Estimated by a model fitted to DFT

When NiAl(110) in contact with AlF₃(01−12) is calculated with ML-estimated r²SCAN+rVV10 (remark: this method failed a lab check: a work of adhesion's change between two substrates), the ideal work of separation is 0.39 J/m2.
When an YbPd(111)/Ba₂Nb₅O₉(001) stack is calculated with ML-estimated r²SCAN+rVV10, the ideal work of separation is 2.08 J/m2.